Estimates, from a fitted model

For each compound: ML-estimated shear modulus [GPa]; ML-estimated Young's modulus [GPa]
Ga0.09Cu2Se3Ge0.91 is 22 55
Mo5SiAs2 is 110 289
Yb2CSe is 43 105
Ba0.42Ni4Bi8.32Sn3.68 is 27 73
Ta4AlS3 is 59 151
Ta2MnCuI2O12 is 41 102
Ba2In2ZnH4S8 is 17 42.5
K3GaSe3 is 9 22.6
Ti3Si0.33Ge0.67C2 is 130 317
P0.89Sn0.11 is 28 69
Sr(HS)2 is 11 26.7
GdNiGe is 52 130
rhombohedral Ga0.8Rh0.2 (space group R-3m) is 52 137
hexagonal Cr0.69Mo0.31B2 (space group P6/mmm) is 180 429
Bi2Te2Pd2W is 17 47.1
AgYF4 is 29 77
AlVRe is 120 306
CrIrPt is 150 381
Pt0.87Mo0.13O2 is 72 187
Sr0.89Ca0.11TiO3 is 110 264
Zn0.92Mg0.08Te is 22 57
Ga0.8Co6.12Nb0.2Ta0.88 is 80 223
Ba0.92Ni4Sb9.5Ga2.5 is 44 110
Mn3.7Sn0.3 is 65 164
Yb1.95Ge0.05S3 is 32 83
YInAg is 38 102
SrAl4Rh2 is 55 140
Ca1.4Mg0.6TiSiO6 is 90 220
tetragonal TaNbCr1.9Mo0.1O8 (space group P42/mnm) is 110 277
Li2CoH6P2O8 is 22 55
Sn4S is 19 51
Cr0.96Fe0.04 (space group Im-3m) is 110 277